PbCu16Zn8Ge7S32 (P-4) / ML-r2SCANh / energy of formation: -0.6 eV per atom
MgAl2Si3O10 (Amm2) / ML-HSE (remark: without LO-TO splitting) / top optical phonon: 1195 cm⁻¹
ReB2 (11−20) (rhenium diboride type) covered by Rh (001) / ML-r2SCAN+rVV10 (remark: this method failed a lab check) / work of separation: 5.6 J/m²
orthorhombic InAlOCl (No. 59) / ML-r²SCAN / predicted band gap: 0.0 eV